Neural-network predictions:

ML-r2SCAN meta-GGA predicts that NbMg2InTe4 (space group No. 121) has a mean longitudinal polar phonon of 19.8 meV.